## Zr3GeSi (Cmmm), (010) facet
ML-r2SCAN results
surface energy σ: 1.97 J/m^2

## MnNi2O4 (Pbam), (111) facet
ML-r²SCAN+U results
surface energy σ: 1.56 J/m^2

## Pb2Cd2Rb3Cs (Pm), (101) facet
ML-r2SCAN results
surface energy σ: 0.20 J/m^2

## Re4GdSi2 (Pnnm), (110) facet
ML-r2SCAN results
surface energy σ: 2.38 J/m^2